Surrogate-model predictions

Crystal & Theory & Remark & Result \\
\hline
Be (0001)/ZrSi2 (001) (C49 structure) stack & estimated r²SCAN+rVV10 & this method has passed no lab check, and failed one on pairs that react & ideal work of separation (W_sep) 2.29 J/m² \\
tetragonal Hf3Ge (110) with a CsCl-type YbIn (100) overlayer & estimated r²SCAN+rVV10 & - & separation work 3.24 J/m² \\
cubic AuZn (110) with a hexagonal Cd (10-10) overlayer & estimated r²SCAN+rVV10 & - & separation work 1.66 J/m² \\
Pnnm PtGe2(010) on I-4 Zr3Te(100) & estimated r²SCAN+rVV10 & - & separation work 2.63 J/m² \\
hexagonal TaS2 (0001) with an orthorhombic CaAg (111) overlayer & estimated r²SCAN+rVV10 & - & separation work 2.13 J/m² \\
rhombohedral Pt3Te4 (0001) with a fcc Pb (111) overlayer & estimated r²SCAN+rVV10 & - & separation work 0.73 J/m² \\
cubic GaAs (111)B with a hexagonal Hf5Al3N (0001) overlayer & estimated r²SCAN+rVV10 & this method failed a lab check: work of separation & separation work 2.66 J/m² \\
orthorhombic Pd3Te2 (110) with a tetragonal TiAl (110) overlayer & estimated r²SCAN+rVV10 & - & separation work 3.13 J/m² \\
Im-3m Mo(110) on I-42d AgGaS2(110) & estimated r²SCAN+rVV10 & this method failed a lab check: work of separation & separation work 2.86 J/m² \\
cubic SrTiO3 (100) with a PbFCl-type LaSF (001) overlayer & estimated r²SCAN+rVV10 & - & separation work 0.87 J/m² \\
monoclinic Ni3Sn4 (001) with an orthorhombic Pt2Ge3 (100) overlayer & estimated r²SCAN+rVV10 & - & separation work 2.66 J/m² \\
InSe (0001) (P63/mmc) with a hexagonal Mo2GaC (0001) overlayer & estimated r²SCAN+rVV10 & this method failed a lab check: work of separation & separation work 1.78 J/m² \\